Machine-learning estimates, not calculations

| Crystal | Method | Work of interfacial separation [J/m^2] |
|---|---|---|
| hexagonal Ru(10-11) on top of monoclinic MoO2(010) | ML-estimated r²SCAN+rVV10 | 2.6 |
| hexagonal C(0001) on top of tetragonal TiAlN2(001) [rock salt (100)] | ML-estimated r²SCAN+rVV10 | 0.71 |